Provenance: each value below was estimated by a machine-learned model emulating the named method, and none was calculated or measured. Some random noise has been added.

For HfO2(110) (polar orthorhombic hafnia structure) covered first with Ti at a dose of 9.6e14 cm^-2 and then with W(110) (remark: not checked against measurements), the interfacial work of separation (both surfaces relaxed, impurity retained by the one that binds it more strongly) expected from surrogate r2SCAN is 2.2 J/m2.
The predicted relaxed separation work for Au(111)/Sr-ended orthorhombic perovskite-type SrHfO3(101) with B at 3.8 atoms per nm² between film and substrate (remark: not checked against measurements), using surrogate r2SCAN, is 1.5 J/m².
The surrogate r2SCAN+rVV10 result for the relaxed work of separation of the Ga(010)-on-rock salt-type ZrC(001) interface carrying 8.0 atoms of P per square nanometre (remark: this method has passed no lab check, and failed one on pairs that react) is 0.9 J/m².
What does surrogate r2SCAN give for the separation energy per unit area (after relaxation, impurity kept on the side that minimizes the energy) of the Au(001)/baddeleyite-type HfO2(111) junction incorporating Al at 3/4 monolayer coverage (remark: not checked against measurements)? 0.9 J/m2.
We report the surrogate r2SCAN relaxed film-substrate work of separation for an interface holding Cr at 0.19 monolayer coverage between Cr(110) and N-ended antiperovskite-type Ti3AlN(001) (remark: not checked against measurements) as 3.8 J/m2.
The surrogate r2SCAN+rVV10 data give the relaxed adhesion energy (work per area to split the interface, minimized over which surface keeps the impurity) for bixbyite-type Sc2O3(110) covered first with an amount of Cl equivalent to 0.42 ML and then with Fe(110) (remark: this method failed a lab check: a work of adhesion's change between two substrates) as about 0.62 J/m².
Estimated relaxed work of adhesion for the interface between Cu3Au(111) and MgO(001) (rock salt structure) containing H at 0.75 monolayer coverage (remark: this method failed a lab check: a work of adhesion's change between two substrates) (surrogate r2SCAN+rVV10): about 0.4 J/m².
The predicted relaxed film-substrate work of separation for a layer of Au(001) on a substrate of SiO2(110) (rutile structure) with 9.5e14 H atoms per square centimetre sandwiched between them (remark: this method failed a lab check: a work of adhesion's change between two substrates), using surrogate r2SCAN+rVV10, is 0.4 J/m2.
The predicted relaxed work of separation for an overlayer of Ag(111) on ZrO2(-111) (baddeleyite structure) with Cl at 1/3 monolayer coverage at the buried interface (remark: this method failed a lab check: a work of adhesion's change between two substrates), using surrogate r2SCAN+rVV10, is about 0.6 J/m².
The surrogate r2SCAN+rVV10 data give the relaxed work of separation (impurity left on the energetically preferred surface) for the Al3Sc(111)/WSi2(001) (molybdenum disilicide structure) boundary decorated with B at an areal density of 7.3 nm^-2 (remark: this method has passed no lab check, and failed one on pairs that react) as about 2.86 J/m2.
[surrogate r2SCAN+rVV10] The work of separation for Pt(111) on B-type pentoxide-type Nb2O5(111) with 8.9e14 atoms/cm² of B where the two meet (remark: this method failed a lab check: a work of adhesion's change between two substrates) is about 2.0 J/m².
In the surrogate r2SCAN+rVV10 description of the W(110)/anti-rutile-type Ti2N(111) interface with 1/2 ML of Mn (remark: this method has passed no lab check, and failed one on pairs that react), the relaxed work of separation (cost per unit area of detaching the film, with the impurity on the more favourable face) is 4.1 J/m2.
